Surrogate-model predictions

Q: What does surrogate HSE06 give for a Cd atom occupying a Hf site paired with a Li atom at an interstitial site in polar orthorhombic HfO2 (remark: shallow levels aren't counted)?
A: The thermodynamic +2/+1 level above the valence band is 0.36 eV.